Task: estimate the ML-r²SCAN+rVV10 result for 1L Bi₂Se₃ in contact with Hf(0001).
Answer: ideal work of separation (unrelaxed) 5.18 J m⁻²

Task: estimate the ML-r²SCAN+rVV10 result for 1L PdS₂ in contact with Au(110).
Answer: ideal work of separation (unrelaxed) 0.85 J m⁻²

Q: What does ML-r²SCAN+rVV10 give for 1L MoSe₂ in contact with NiSi₂(111)?
A: The ideal work of separation (unrelaxed) is 0.39 J m⁻².

Task: estimate the ML-r²SCAN+rVV10 result for 1L arsenene in contact with Y(101̄0).
Answer: ideal work of separation (unrelaxed) 5.05 J m⁻²